Estimates from a network trained on simulations for possibly hypothetical materials (not first-principles results):

Within ML-r²SCAN, the (120) facet of KSbAsF11 in P1 (from the bulk band edges) is found to have an ionization potential of 10.49 eV.
The (10-14) facet of barium carbodiimide (BaCN2) in R-3m (from the bulk band edges) was studied in ML-HSE06, where its ionization potential equals 4.87 eV.
Within ML-HSE06, the (111) facet of Mg7Sn2Bi2 in Cmmm (from the bulk band edges) is found to have an ionization potential of 3.99 eV.
Within ML-HSE06, the (101) facet of ZnBeTe2 in I-42d (from the bulk band edges) is found to have an ionization potential of 5.81 eV.
The (100) facet of K4Sr3AlZnP5 in P2_1 (from the bulk band edges) was studied in ML-HSE06, where its ionization potential equals 2.47 eV.
Within ML-HSE06, the (211) facet of Th3Pd3Sb4 in I-43d (from the bulk band edges) is found to have an ionization potential of 4.64 eV.
Within ML-HSE06, the (111) facet of PbGe(NO4)2 in C2/c (from the bulk band edges) is found to have an ionization potential of 8.72 eV.
Within ML-HSE06, the (01-1) facet of Cu2SnF8 in P-1 (from the bulk band edges) is found to have an ionization potential of 10.15 eV.
The (100) facet of AgAs2 in P2_1/c (from the bulk band edges) was studied in ML-HSE06, where its ionization potential equals 4.31 eV.
The (11-1) facet of M-type holmium orthotantalate (from the bulk band edges) was studied in ML-HSE06 (remark: 4f levels left out), where its ionization potential equals 6.55 eV.
Within ML-HSE06, the (100) facet of zinc titanium nitride (ZnTiN2) in I4_1/amd (from the bulk band edges) is found to have an ionization potential of 4.64 eV.
Within ML-r²SCAN, the (10-1) facet of BiSb3Se6 in P2_1/m (from the bulk band edges) is found to have an ionization potential of 5.03 eV.
Within ML-r2SCAN+rVV10, the (10-14) facet of KCd4ScTe6 in P-3m1 (from the bulk band edges) is found to have an ionization potential of 5.02 eV.
The (230) surface of Ba2Na2SrSe4O12 in Pmn21 (from the bulk band edges) was studied in ML-HSE06, where its ionization potential equals 6.46 eV.
Within ML-r2SCAN+rVV10, the (011) facet of Ba2SnO3 in Immm (from the bulk band edges) is found to have an ionization potential of 2.76 eV.
Within ML-r2SCAN+U, the (001) facet of Gd2Ni2O5 in P4/mmm (from the bulk band edges) is found to have an ionization potential of 5.12 eV.
Within ML-HSE06, the (10-11) facet of B2Si3O9 in P6_3/m (from the bulk band edges) is found to have an ionization potential of 9.32 eV.
Within ML-HSE06, the (10-10) surface of SrMnF6 in R-3m (from the bulk band edges) is found to have an ionization potential of 10.92 eV.
Within ML-HSE06, the (010) facet of CuCdGaS3 in Cm (from the bulk band edges) is found to have an ionization potential of 5.61 eV.
Within ML-HSE06, the (101) facet of silicon dioxide (SiO2) in P4_2/mnm (from the bulk band edges) is found to have an ionization potential of 9.24 eV.
The (01-15) facet of strontium gallium sulfide (SrGa2S4) in R-3 (from the bulk band edges) was studied in ML-HSE06, where its ionization potential equals 6.90 eV.
The (113) facet of PbCuTeF in P4/nmm (from the bulk band edges) was studied in ML-HSE06, where its ionization potential equals 4.48 eV.
The (100) facet of Ga4SbAs3 in P-43m (from the bulk band edges) was studied in ML-r2SCAN+rVV10, where its ionization potential equals 4.84 eV.
The (011) surface of Fe13O20 in P21/c (from the bulk band edges) was studied in ML-HSE06, where its ionization potential equals 6.48 eV.
The (100) facet of NaMg(CO3)(OH) in Pmn2_1 (from the bulk band edges) was studied in ML-HSE06, where its ionization potential equals 7.17 eV.
Within ML-HSE06, the (101) facet of sulfate of potash (K2SO4) in Fddd (from the bulk band edges) is found to have an ionization potential of 6.27 eV.
Within ML-HSE06, the (001) facet of Cs2AsOF5 in I4mm (from the bulk band edges) is found to have an ionization potential of 7.09 eV.
The (11-22) facet of SrSiTeO6 in P312 (from the bulk band edges) was studied in ML-HSE06, where its ionization potential equals 8.37 eV.
Within ML-HSE06, the (100) facet of RaLaV2O6 in P4/nmm (from the bulk band edges) is found to have an ionization potential of 3.74 eV.
The (010) facet of KCdBr2F in P2_1/m (from the bulk band edges) was studied in ML-HSE06, where its ionization potential equals 7.24 eV.
The (001) facet of calcium tungsten oxide (CaWO4) in I4_1/a (from the bulk band edges) was studied in ML-r²SCAN, where its ionization potential equals 7.94 eV.
Within ML-r²SCAN, the (010) facet of Gd2GeO5 in C2/c (from the bulk band edges) is found to have an ionization potential of 6.64 eV.